B6H5Cl2N (space group P21/c)
functional: ML-r2SCAN+rVV10
valence-band hole effective mass: 8.4 m₀